Estimated by a model fitted to DFT

When a film of TaRuSb(110) on RbH(110) is calculated with ML-estimated r²SCAN+rVV10, the work per unit area to separate the interface into two free surfaces is 1.49 J/m².